Machine-learning estimates, not calculations

At the ML-estimated r2SCAN level, mobile interstitial Na [+1] in ZrO2 (space group P21/c) (monoclinic) shows an activation energy for migration of 2.36 eV.

At the ML-HSE06 level, a complex of Zn at an In site and a C interstitial in cubic InP (space group F-43m) shows a complex binding energy, Zn_In(-1) + C_i(+1) → Zn_In–C_i(0) of 0.9 eV.

At the ML-estimated HSE06 level, W on Al's site next to W on Al's site in θ-Al2O3 shows a binding energy (attraction positive) for W_Al(+1) + W_Al(+1) → W_Al–W_Al(+2) of -0.15 eV.

At the surrogate r2SCAN level, vacancy-assisted F on Ti sites (with V_Ti) in rock-salt TiN shows a rate-limiting migration barrier of 3.39 eV.